Estimates from a network trained on simulations for materials that may not exist (not simulated directly):

Q: What does ML-r²SCAN give for the (10-2) surface of SrCa(CO3)2 (space group P21/m)?
A: The surface energy is 0.51 J/m2.

Q: What does ML-r²SCAN give for a (01-12) slab of Ge2TeBr2 (space group R-3m)?
A: The surface energy is 0.10 J/m2.

Q: What does ML-LDA give for a (210) slab of Y2NbBi (space group P42/mmc)?
A: The surface energy is 1.21 J/m2.

Q: What does ML-r²SCAN give for a (0001) slab of Fe5Co23Sn7Ge7S22 (space group P-6m2)?
A: The surface energy is 0.77 J/m2.

Q: What does ML-r²SCAN give for a (11-20) slab of ErYSn (space group P63mc)?
A: The surface energy is 1.07 J/m2.

Q: What does ML-r²SCAN give for a (010) slab of Ce2CuGe (space group Pmn21)?
A: The surface energy is 0.89 J/m2.

Q: What does ML-r²SCAN+rVV10 give for a (001) slab of TmSiN2 (space group Pnma)?
A: The surface energy is 1.92 J/m2.

Q: What does ML-r²SCAN give for a (001) slab of Ag2HgSiTe2Se2 (space group C2)?
A: The surface energy is 0.25 J/m2.